Output of a DFT surrogate for materials that may not exist:

With ML-r2SCAN+rVV10 with HSE06 band edges, we obtain for thorium monoselenide (100) on an yttrium orthosilicate (111̄) substrate (remark: this method failed a lab check) an electron injection barrier of 1.23 eV.
With ML-r2SCAN+rVV10 with HSE06 band edges, we obtain for trinickel boride (001) on a SiGe(110) substrate (remark: this method failed a lab check) an electron injection barrier of 0.74 eV.